Machine-learning estimates, not calculations

I4/mmm WSi2(001) on Fmmm Cs2P3(001) by estimated r2SCAN+rVV10 (remark: this method failed a lab check: work of separation) -> work of separation W_sep 0.38 J/m2
TiAl3-type NbGa3 (001) deposited on cubic CaO (100) by estimated r2SCAN+rVV10 (remark: this method failed a lab check: work of separation) -> work of separation W_sep 0.59 J/m2
P-43m Cu3TaTe4(110) on Pmc21 ScAlN2(010) [wurtzite (10-10)] by estimated r2SCAN+rVV10 -> work of separation W_sep 1.16 J/m2
body-centered cubic Ta (111) deposited on hexagonal AlN (10-10) by estimated r2SCAN+rVV10 (remark: this method failed a lab check: work of separation) -> work of separation W_sep 2.66 J/m2
cubic ZrRu (110) deposited on orthorhombic Ni2Si (101) by estimated r2SCAN+rVV10 -> work of separation W_sep 4.2 J/m2
tetragonal Ti2N (210) deposited on rhombohedral ScCl3 (0001) by estimated r2SCAN+rVV10 (remark: this method failed a lab check: work of separation) -> work of separation W_sep 0.78 J/m2
monoclinic TaTe2 (20-1) deposited on rhombohedral Ge4As2Te7 (0001) by estimated r2SCAN+rVV10 (remark: this method failed a lab check: work of separation) -> work of separation W_sep 0.3 J/m2
cubic ScPt3 (110) deposited on cubic Si (110) by estimated r2SCAN+rVV10 (remark: this method failed a lab check: work of separation) -> work of separation W_sep 4.25 J/m2
tetragonal Mo2N (001) deposited on orthorhombic Na2PtO2 (001) by estimated r2SCAN+rVV10 (remark: this method failed a lab check: work of separation) -> work of separation W_sep 1.23 J/m2
tetragonal MgF2 (100) deposited on monoclinic Ag2SiS3 (001) by estimated r2SCAN+rVV10 -> work of separation W_sep 0.26 J/m2
α-Ti3AlC2 (0001) deposited on cubic ZrB12 (110) by estimated r2SCAN+rVV10 -> work of separation W_sep 5.5 J/m2
face-centered cubic Th (111) deposited on tetragonal Mn2Au (110) by estimated r2SCAN+rVV10 -> work of separation W_sep 2.62 J/m2
CsCl-type ErMg (100) deposited on hexagonal Ta2AlC (0001) by estimated r2SCAN+rVV10 -> work of separation W_sep 3.44 J/m2
cubic Ca (111) deposited on tetragonal Sr2TiO4 (110) by estimated r2SCAN+rVV10 (remark: this method failed a lab check: work of separation) -> work of separation W_sep 1.3 J/m2
P-421c Pd4Se(100) on Pm-3m ZrRh3(110) by estimated r2SCAN+rVV10 -> work of separation W_sep 4.17 J/m2
C (0001) (graphite structure)–Al3Sc (111) interface by estimated r2SCAN+rVV10 (remark: this method failed its lab check) -> work of separation W_sep 0.29 J/m2
cubic ScS (100) deposited on orthorhombic Pd7Se4 (010) by estimated r2SCAN+rVV10 -> work of separation W_sep 2.04 J/m2
hexagonal MoP (10-10) deposited on orthorhombic ZnSiN2 (100) by estimated r2SCAN+rVV10 (remark: this method failed a lab check: work of separation) -> work of separation W_sep 1.81 J/m2
I-4 Ni3P(100) on Pm-3m RuAl(100) by estimated r2SCAN+rVV10 -> work of separation W_sep 5.06 J/m2
Fe(110) on VSi2(11−21) (C40 structure) by estimated r2SCAN+rVV10 (remark: this method has passed no lab check, and failed one on pairs that react) -> work of separation W_sep 4.28 J/m2
P4/mmm TiAlN2(001) [rock salt (100)] on R-3m NaScO2(10-14) by estimated r2SCAN+rVV10 (remark: this method failed a lab check: work of separation) -> work of separation W_sep 1.14 J/m2
BaO (001) (rock salt type)–CuAu (101) interface by estimated r2SCAN+rVV10 (remark: this method failed a lab check: a work of adhesion's change between two substrates) -> work of separation W_sep 0.85 J/m2
Bi(0001) on B-ended Mo2B(001) (CuAl2 structure) by estimated r2SCAN+rVV10 (remark: this method has passed no lab check, and failed one on pairs that react) -> work of separation W_sep 1.12 J/m2
hexagonal Cd (10-11) deposited on cubic Fe (110) by estimated r2SCAN+rVV10 -> work of separation W_sep 2.71 J/m2
tetragonal MoSi2 (001) deposited on D0a Cu3Al (001) by estimated r2SCAN+rVV10 -> work of separation W_sep 2.91 J/m2
cubic LaRh2 (111) deposited on monoclinic CaGa4O7 (100) by estimated r2SCAN+rVV10 (remark: this method failed a lab check: work of separation) -> work of separation W_sep 3.15 J/m2
P21/m ZrS3(001) on R-3m Sr2NI(0001) by estimated r2SCAN+rVV10 -> work of separation W_sep 0.15 J/m2
tetragonal Bi2O2Se (112) deposited on hexagonal InGaO3 (0001) by estimated r2SCAN+rVV10 -> work of separation W_sep 0.92 J/m2
monoclinic Cu6Sn5 (100) deposited on face-centered cubic Au (111) by estimated r2SCAN+rVV10 -> work of separation W_sep 2.02 J/m2
cubic Cu3Au (111) deposited on zircon-type YVO4 (110) by estimated r2SCAN+rVV10 (remark: this method failed a lab check: work of separation) -> work of separation W_sep 0.73 J/m2
Fm-3m ThN(100) on Pbam Ti9Se2(100) by estimated r2SCAN+rVV10 -> work of separation W_sep 2.56 J/m2
tetragonal ScVO4 (101) deposited on orthorhombic CaZrO3 (100) by estimated r2SCAN+rVV10 -> work of separation W_sep 1.5 J/m2